Crystal	Space group	Case	Theory	Remark	Result
V3B2 contact on c-BN (110)	-	-	ML-r²SCAN with HSE06 band edges	this method failed a lab check	φ_Bn 3.07 eV
Ni5ZnSb	Cmcm	(010) surface	ML-RPBE	-	E_ad of O using RPBE 1.54 eV
a-Si–Ca–La–O (28.7 at.% Si, 3.9 at.% Ca, 2.5 at.% La and 65 at.% O)	-	-	ML-HSE06	a learned potential made the glass	predicted electronic band gap taking tail states into account 5.70 eV
Fe6Si2As2Pt7Rh7	Pm, no. 6	-	ML-r2SCAN	-	incompressibility 213 GPa
amorphous Ca0.61Si0.39O1.39	-	-	ML-r²SCAN+rVV10	a learned potential made the glass	Young's modulus 74 GPa
Sr2NpO4	Pbam, no. 55	-	ML-r2SCAN	-	m_h* 18.1 mₑ
NaAlSnP2	Pnma	-	ML-r²SCAN+rVV10	-	ΔH_f -0.47 eV per atom
Si0.625Ge0.375/Si0.0625Ge0.9375 on Si0.9375Ge0.0625(001)	-	-	ML-HSE06+SOC	this method failed a lab check	conduction-band offset (Si0.0625Ge0.9375 minus Si0.625Ge0.375) 0.23 eV
Cd4MnTeSe4	I-4, no. 82	300 K	ML-r²SCAN+rVV10	-	lattice thermal conductivity without isotope scattering 4.0 W/mK
amorphous Ge19Sb27Te54	-	-	ML-r²SCAN+D3	a learned potential made the glass	predicted electronic gap not counting tail states 0.95 eV
RbSbMnTe3	Cmcm	-	ML-r²SCAN+rVV10	-	average electron effective mass 0.45 mₑ
Mn2Cu2Ge3(001) slab	Pnma, no. 62	-	ML-r2SCAN	-	workfunction 4.57 eV
Cs4CuAlTe4	I222	-	ML-r²SCAN+rVV10	-	m_h* 2.75 mₑ
BaBiScZrS6	Pc, no. 7	-	ML-HSEsol	-	predicted band gap 2.12 eV
Ag2Pt(IO3)6	R-3	-	ML-r2SCAN	-	average electron effective mass 5.4 mₑ
amorphous As66S6Se28	-	-	an ML model of a learned potential	-	ρ 4.25 g/cm³